Estimated by a model fitted to DFT

zinc-blende AlAs (F-43m), K_i interstitial beside Se at an As site / ML-predicted HSE06 (remark: shallow levels aren't counted) / thermodynamic charge transition level (+2/0) from the valence band 1.88 eV
rock-salt MgO, substitutional Nb on the Mg site and B occupying one Mg site side by side / ML-predicted HSE06 (remark: shallow levels aren't counted) / +1/0 thermodynamic level (from VBM) 5.3 eV